Estimated by a model fitted to DFT

1. TiN (001)/Ti<sub>2</sub>N (111) (anti-rutile structure): ML-r²SCAN+rVV10 (remark: this method has passed no lab check, and failed one on pairs that react) W<sub>sep</sub> 2.5 J/m2
2. P4/nmm PrOI(001) on P3121 Te(10-10): ML-r²SCAN+rVV10 W<sub>sep</sub> 0.2 J/m2